Estimated by a model fitted to DFT

## bixbyite In$_{2}$O$_{3}$, Zr-on-In substitution paired with a Ca-on-In substitution
surrogate HSE06 results
pairing energy (energy released on pairing) for neutral pair from neutral constituents: 2.53 eV

## rhombohedral LaAlO$_{3}$ [R-3c], Se-on-O substitution paired with an In-on-Al substitution
ML-HSE06 results
pairing energy (energy released on pairing) for In$_\text{Al}^{0}$ + Se$_\text{O}^{0}$ → (In$_\text{Al}$-Se$_\text{O}$)$^{0}$: 0.12 eV

## m-ZrO$_{2}$, Fe interstitial defect paired with a Hf-on-Zr substitution
ML-predicted HSE06 results
pairing energy (energy released on pairing) for Hf$_\text{Zr}^{0}$ + Fe$_\text{i}^{2+}$ → (Hf$_\text{Zr}$-Fe$_\text{i}$)$^{2+}$: 0.03 eV

## β-Si$_{3}$N$_{4}$, Mn interstitial defect paired with a Hf-on-Si substitution
ML-estimated HSE06 results
pairing energy (energy released on pairing) for Hf$_\text{Si}^{-}$ + Mn$_\text{i}^{0}$ → (Hf$_\text{Si}$-Mn$_\text{i}$)$^{-}$: 1.06 eV